Estimated by a model fitted to DFT

| Compound | Method | Remark | Result |
|---|---|---|---|
| orthorhombic Zr3AlN(001) grown on orthorhombic CaTi2O4(010) | ML-estimated r²SCAN+rVV10 | - | separation work 2.75 J m-2 |
| Fm-3m Ca(110) on P4/mmm MnPd(001) | ML-estimated r²SCAN+rVV10 | - | separation work 2.4 J m-2 |
| tetragonal Bi2O2Se(101) grown on orthorhombic YCuS2(001) | ML-estimated r²SCAN+rVV10 | - | separation work 0.52 J m-2 |
| cubic Mo3Si(111) grown on tetragonal WSi2(110) | ML-estimated r²SCAN+rVV10 | - | separation work 4.29 J m-2 |
| trigonal CaZn2P2(0001) grown on hexagonal ScAl3C3(0001) | ML-estimated r²SCAN+rVV10 | - | separation work 1.99 J m-2 |
| orthorhombic perovskite NdRhO3(001) grown on cubic CaS(100) | ML-estimated r²SCAN+rVV10 | - | separation work 0.98 J m-2 |
| Cmme Pb2OClF(010) on Pm-3m BaSnO3(100) | ML-estimated r²SCAN+rVV10 | - | separation work 0.56 J m-2 |
| Pm-3m NdCd(111) on C2/m TaSb2(10-1) | ML-estimated r²SCAN+rVV10 | - | separation work 2.1 J m-2 |
| Pm-3m MgAu(110) on P3121 BaZnO2(10-10) | ML-estimated r²SCAN+rVV10 | this method failed a lab check: work of separation | separation work 1.41 J m-2 |
| Sb(0001) on C-ended Ti3AlC(001) (antiperovskite structure) | ML-estimated r²SCAN+rVV10 | this method has passed no lab check, and failed one on pairs that react | ideal work of separation (W_sep) 1.2 J m-2 |
| orthorhombic Pd3Te2(010) grown on hexagonal Ti(10-10) | ML-estimated r²SCAN+rVV10 | - | separation work 3.64 J m-2 |
| tetragonal CuGaS2(101) grown on monoclinic PrCuS2(001) | ML-estimated r²SCAN+rVV10 | - | separation work 0.73 J m-2 |
| orthorhombic NiGe(001) grown on cubic LaTe(100) | ML-estimated r²SCAN+rVV10 | - | separation work 1.62 J m-2 |
| WC-type ZrTe(10-10) grown on β-Co(111) | ML-estimated r²SCAN+rVV10 | - | separation work 1.48 J m-2 |
| cubic YNiBi(110) grown on matlockite-type BaHCl(001) | ML-estimated r²SCAN+rVV10 | - | separation work 0.47 J m-2 |
| hcp Er(10-10) grown on CsCl-type ErMg(100) | ML-estimated r²SCAN+rVV10 | - | separation work 2.23 J m-2 |